Q: What does ML-DFT-r2SCAN give for InTmY<sub>2</sub>O<sub>6</sub> in R3, No. 146?
A: The m<sub>e</sub>* is 0.47 mₑ.

Task: estimate the ML-r2SCAN+U result for the (112) surface of FeGeF6 in P-1 (from the bulk band edges).
Answer: ionisation energy 7.17 eV

Task: estimate the ML-r2SCAN with HSE06's shift result for amorphous (Ta<sub>2</sub>O<sub>5</sub>)<sub>0.493</sub>(MgO)<sub>0.507</sub> (remark: a learned potential made the glass; this method failed a lab check).
Answer: estimated optical band gap (Tauc) 4.84 eV

Task: estimate the ML-DFT-r2SCAN result for a neutral vacancy on the oxygen sublattice (VO) in CaNi<sub>15</sub>O<sub>16</sub> in P4/mmm, No. 123 (O-rich conditions).
Answer: formation energy 4.01 eV

Task: estimate the ML-DFT-r2SCAN result for a dilute Fe solute in V in Pm-3n.
Answer: solution enthalpy referenced to the pure solute element -0.21 eV

Q: What does ML-DFT-HSE06 give for a tellurium substitutional on chlorine (TeCl) in Cd<sub>2</sub>AsCl<sub>2</sub> in P2<sub>1</sub>/c, No. 14 (remark: further charges may be stable)?
A: The acceptor ionization energy (-1/0) is 0.15 eV.

Task: estimate the ML-r2SCAN+rVV10 result for a (101) slab of RaBiO<sub>4</sub>B in Pnma, No. 62.
Answer: ionisation energy 5.44 eV

Q: What does ML-r2SCAN+rVV10 with HSE06 band edges give for MoC(11-20) [P-6m2] on GaN(110) [F-43m] (remark: this method failed a lab check)?
A: The n-SBH is 0.61 eV.

Task: estimate the ML-DFT-r2SCAN result for an isolated Ga solute atom in Hf in P6<sub>3</sub>/mmc, No. 194.
Answer: solution enthalpy referenced to the pure solute element -0.61 eV

Task: estimate the ML model of a dielectric-dependent hybrid + SOC result for the LaAl<sub>x</sub>Lu<sub>1−x</sub>O<sub>3</sub> (x = 0.75)/KTa<sub>x</sub>Nb<sub>1−x</sub>O<sub>3</sub> (x = 0.5) interface, pseudomorphic on LaAl<sub>0.75</sub>Sc<sub>0.25</sub>O<sub>3</sub>(001) (remark: this method failed a lab check).
Answer: conduction band step from LaAl<sub>0.75</sub>Lu<sub>0.25</sub>O<sub>3</sub> to KTa<sub>0.5</sub>Nb<sub>0.5</sub>O<sub>3</sub> -2.86 eV

Q: What does ML-DFT-HSE06 give for a (110) slab of N in Fd-3m, No. 227 (from the bulk band edges)?
A: The ionisation energy is 9.39 eV.

Task: estimate the ML-r2SCAN+rVV10 result for Bi<sub>2</sub>Ru<sub>2</sub>O<sub>7</sub>(110) [Fd-3m] on top of BaSnO<sub>3</sub>(100) [Pm-3m] (remark: this method failed a lab check).
Answer: interfacial work of separation 1.52 J/m²

Task: estimate the ML-DFT-r2SCAN result for amorphous (Al<sub>2</sub>O<sub>3</sub>)<sub>0.887</sub>(WO<sub>3</sub>)<sub>0.113</sub> (remark: a learned potential made the glass).
Answer: estimated electronic band gap taking tail states into account 3.55 eV

Task: estimate the ML-r2SCAN+rVV10 result for CaCd<sub>2</sub>As<sub>2</sub>(0001) [P-3m1] on top of CdS(10-10) [P6<sub>3</sub>mc] (remark: this method failed a lab check).
Answer: interfacial work of separation 0.72 J/m²

Q: What does ML-r2SCAN+rVV10 give for bilayer TlS (remark: this method failed a lab check)?
A: The work of adhesion is 0.359 J/m².

Q: What does ML-DFT-PBEsol give for Zr2Ge3Si in Pmma?
A: The room-temperature resistivity is 20.9 micro-ohm cm.